These calculated values have been blurred a little, so none is exact.

With exchange and correlation described by approximate HSE06 hybrid DFT, the E_bind (neutral pair from neutral constituents, isolated defects minus complex) for a Ti dopant on a Ga site adjacent to an In dopant on a Ga site (Ti_Ga–In_Ga) in β-Ga₂O₃ is about 0.1 eV.
Q: What is the approximate HSE06 hybrid DFT Em (3D) for Va_Te-mediated As_Te diffusion in CdTe (+1 charge state)? A: about 1.82 eV.
The entry for a vacant O site adjacent to a Li dopant on a Be site (Va_O–Li_Be) in wurtzite BeO (remark: Li_Be–v_O(-3) is lower with its parts further apart) records the approximate r2SCAN meta-GGA E_bind (Li_Be[-1] + Va_O[-2] → (Li_Be–Va_O)[-3], isolated defects minus complex) as about -1.56 eV.
The approximate r2SCAN meta-GGA number for the unrelaxed interfacial separation energy per unit area of the crystalline Re₃Al/a-ZrO₂ interface, interfacial oxygen 4.5 nm⁻² (remark: a learned potential made the glass) is 2.07 J m⁻².
The approximate HSE06 hybrid DFT number for the (0/-1) level's depth below the conduction band minimum of a vacant Al site adjacent to a S dopant on a N site (Va_Al–S_N) in AlN (remark: S_N–v_Al can rearrange into a lower defect) is 3.41 eV.
What does approximate r2SCAN+rVV10 with HSE06 band edges give for the ΔEv (bottom layer relative to the top layer) of PtSeS on BiOBr (remark: this method failed a lab check: barrier for holes)? -1.3 eV.
The value we adopt for the approximate HSE06 hybrid DFT E_bind (neutral pair from neutral constituents, isolated defects minus complex) of Li at an interstitial site adjacent to an Al dopant on a Ga site (Liᵢ–Al_Ga) in GaN is 0.16 eV.
The value we adopt for the approximate HSE06 hybrid DFT Em (3D) of diffusion of interstitial Cu in Si (+1 charge state) is 0.1 eV.
For 1L-HfNCl/1L-TeO₂, the ΔEc (top layer relative to the bottom layer) at the approximate r2SCAN+rVV10 with HSE06 band edges level of theory is -1.10 eV.
For a sulfur divacancy (Va_S–Va_S) in 2H-MoS₂ (P6₃/mmc, no. 194), the approximate HSE06 hybrid DFT E_bind (neutral pair from neutral constituents, isolated defects minus complex) is about 0.1 eV.
Applied to 1L-MoSi₂N₄/1L-BiTeI (remark: this method failed a lab check: barrier for holes), approximate r2SCAN+rVV10 with HSE06 band edges gives the ΔEv (bottom layer relative to the top layer) as about -0.79 eV.
As for Va_Al-mediated Be_Al diffusion in Al₂O₃ (C2/m, no. 12, θ-phase, -4 charge state) (remark: The guest and the vacancy have formal charges of one sign, so they may repel, and be kept together only by the definition), the E_mig along [0 1 0] with approximate r2SCAN meta-GGA comes out at 1.90 eV.
The predicted E(d = 4.78 Å) − E(nearest pair) for q = +2 (lowest found) for a Zr dopant on an In site adjacent to a F dopant on an O site (Zr_In–F_O) in bixbyite In₂O₃, using approximate r2SCAN meta-GGA, is about -0.10 eV.
For a vacant N site adjacent to a P dopant on a Si site (Va_N–P_Si) in beta-Si₃N₄ (remark: P_Si–v_N can rearrange into a lower defect), the approximate r2SCAN meta-GGA metastable (+1/0) level relative to the valence band maximum is about 1.6 eV.
Next is Tl in Cu at 650 K, where approximate r2SCAN meta-GGA puts the E_seg at the most stable site at about -1.2 eV.
Approximate HSE06 hybrid DFT puts the ΔEv (Al₀.₂₅Ga₀.₇₅N relative to GaN) for the interface of Al0.25Ga0.75N on GaN(0001) at about -0.2 eV.
The short answer is that the approximate r2SCAN meta-GGA unrelaxed interfacial separation energy per unit area for crystalline TiZrN2 on amorphous HfO2 (remark: a learned potential made the glass) is 2.2 J m⁻².
As for diffusion of interstitial Co in In₂O₃ (Ia-3, no. 206, bixbyite, +2 charge state, unpaired electrons: 3), the Em (3D) with approximate HSE06 hybrid DFT comes out at about 0.3 eV.
